Approximate values from a learned model for possibly hypothetical materials.

1. NaNbMo2S6 (P-3), (1-20) surface, from the bulk band edges: ML-HSE06 hybrid DFT E_vac − E_VBM 5.5 eV
2. monoclinic Ni(C2H8N2)(C2O4) (C2/m), (010) surface, from the bulk band edges: ML-r²SCAN+rVV10 E_vac − E_VBM 5.6 eV